Approximate values: calculated results with some random noise added.

The transition level above valence band (+1/0) that approximate HSE06 assigns to a complex of Ga on the Si site and Ge on the Si site in 4H-silicon carbide (No. 186) (remark: Ga_Si–Ge_Si(+1) may not be converged; at or just beyond a band edge in HSE06) is -0.2 eV.
In this work, the transition level above valence band (+6/+5) for a complex of N on the O site and Ta on the Hf site in monoclinic hafnium oxide (No. 14) (remark: N_O–Ta_Hf(+6) has rearranged away from the named sites; N_O–Ta_Hf(+6) may not be converged; the host may rearrange around N_O–Ta_Hf(+5)) at the approximate r²SCAN level is -0.8 eV.
System: a complex of As on the Si site and the F interstitial in alpha-quartz silica (remark: the host may rearrange around As_Si–F_i(-2)); functional: approximate r²SCAN; transition level above valence band (0/-2): about 4.72 eV.
Within the approximate HSE06 approximation, the transition level above valence band (-2/-3) for a complex of La on the Zr site and Ti on the Hf site in monoclinic ordered Hf0.5Zr0.5O2 (No. 7, alloy in an ordered configuration) takes the value about 5.18 eV.
Within the approximate r²SCAN approximation, the transition level above valence band (+1/0) for Cd on Al's site in wurtzite AlN (P63mc) takes the value about 0.46 eV.
Within the approximate HSE06 approximation, the transition level above valence band (+1/-1) for a complex of Mg on the Ti site and the H interstitial in tetragonal strontium titanate (No. 140) (remark: sensitive to the host's soft mode; the perfect host can distort, which the reference lacks; the host may rearrange around Mg_Ti–H_i(+1)) takes the value about 0.87 eV.
For the transition level above valence band (0/-2) for a complex of Be on the Al site and Ge on the Al site in wurtzite aluminum nitride, the approximate PBE0 value is 5.48 eV.
The approximate r²SCAN prediction for the transition level above valence band (0/-1) of Al on Zr's site next to Ta on Zr's site in monoclinic ZrO2 (P21/c) is about 3.62 eV.
For a complex of B on the Si site and Mg on the Si site in α-quartz silica (No. 154), we find the approximate PBE0 transition level above valence band (0/-1) to be about 3.52 eV.
In the approximate r²SCAN description of a complex of F on the S site and N on the S site in molybdenite (molybdenum disulfide) (No. 194), the transition level above valence band (0/-1) is 0.9 eV.
Note on a complex of Cl on the O site and Ge on the Al site in corundum (alumina): transition level above valence band (0/-1) with approximate r²SCAN is about 5.99 eV.
Using approximate PBE0, we find that the transition level above valence band (0/-2) for a complex of Al on the Hf site and the Cu interstitial in baddeleyite-type hafnium oxide is 5.6 eV.
As for a complex of C on the O site and the H interstitial in o-hafnium oxide (No. 29), the transition level above valence band (+1/-1) with approximate r²SCAN comes out at about 1.94 eV.
